Surrogate-model predictions

- molybdenite (MoS$_2$) [P6$_3$/mmc, No. 194], defect pair of Na in an interstitial position and Fe in an interstitial position: estimated HSE06 hybrid DFT (remark: shallow levels aren't counted) E(3+/2+) - E$_{VBM}$ 0.08 eV
- diamond cubic Si [Fd-3m, No. 227], defect pair of vanadium in an interstitial position and O in an interstitial position: surrogate HSE06 hybrid DFT pairing energy for neutral pair from neutral constituents (positive if bound) 0.66 eV
- zincite (ZnO), defect pair of Ti at the Zn position and In at the Zn position: surrogate HSE06 hybrid DFT pairing energy for (In$_{\mathrm{Zn}}$-Ti$_{\mathrm{Zn}}$)[3+] from In$_{\mathrm{Zn}}$[+] + Ti$_{\mathrm{Zn}}$[2+] (positive if bound) -0.88 eV
- cubic ZnTe [F-43m, No. 216], defect pair of O in an interstitial position and W at the Zn position: ML-HSE06 hybrid DFT (remark: shallow levels aren't counted) E(+/0) - E$_{VBM}$ 0.89 eV
- beta-Ga$_2$O$_3$, defect pair of Mn at the Ga position and Cl at the O position: ML-HSE06 hybrid DFT (remark: shallow levels aren't counted) E$_{CBM}$ - E(+/0) 1.95 eV
- hexagonal GaN [P6$_3$mc, No. 186], W hopping between interstitial positions, wurtzite, charge state +1: estimated r2SCAN meta-GGA migration barrier 1.19 eV
- wurtzite AlN, defect pair of the Al vacancy and Te at the N position: estimated HSE06 hybrid DFT pairing energy for (Te$_{\mathrm{N}}$-V$_{\mathrm{Al}}$)[0] from Te$_{\mathrm{N}}$[+] + V$_{\mathrm{Al}}$[-] (positive if bound) 4.84 eV
- 2H-WSe$_2$, defect pair of vanadium in an interstitial position and the W vacancy: ML-predicted HSE06 hybrid DFT (remark: shallow levels aren't counted) E(-/2-) - E$_{VBM}$ 1.33 eV